Compound & Space group & Case & Theory & Remark & Result \\
\hline
RuSb$_2$ & Pnnm & Sb-site Ho (HoSb), in the growth that favours it most & ML-r2SCAN with HSE06 band edges & further charges may be stable & formation energy with Fermi level in mid gap 2.54 eV \\
non-crystalline (In$_2$O$_3$)$_{0.644}$(TiO$_2$)$_{0.169}$(GeO$_2$)$_{0.136}$(Ga$_2$O$_3$)$_{0.051}$ & - & - & ML-r2SCAN & a learned potential made the glass & static dielectric constant 16.4 \\
Sn$_{23}$MnO$_{48}$ & C2 & - & ML-r2SCANh & - & energy of formation -1.78 eV/atom \\
FeSn$_2$BaSi$_2$Se$_9$ & C2 & - & ML-r2SCAN+U & without LO-TO splitting & top optical phonon 468 cm-1 \\
PtNiTa & Pn$\bar{3}$m & - & ML-r2SCAN & - & plasma frequency 4.64 eV \\
monolayer antimonene on TiSe2 & - & - & ML-r2SCAN+rVV10 & - & unrelaxed work of separation 0.26 J/m² \\
non-crystalline Ge$_7$Sb$_{37}$Te$_{56}$ & - & - & ML-r2SCAN+rVV10 & a learned potential made the glass & formation energy 0.02 eV/atom \\
Cs$_2$OHCl & P1 & - & ML-r2SCAN+rVV10 & - & mean electron mass 0.43 m_e \\
Tm$_3$S$_2$ & P$\bar{3}$m1 & - & ML-r2SCAN+rVV10 & - & bulk modulus 83 GPa \\
In$_4$CuNi & Fmmm & - & ML-r2SCAN & - & estimated band gap 0.00 eV \\
CdCeKTe$_3$ & Cmcm & - & ML-r2SCAN+rVV10 & - & energy of formation -1.27 eV/atom \\
amorphous SiO$_2$/HfO$_2$ with a mixed-oxide dipole layer (50% Gd, 50% Nb) & - & - & ML-r2SCAN & a learned potential made the glass; this method failed a lab check; the HfO2 is largely crystalline & threshold shift -0.208 V \\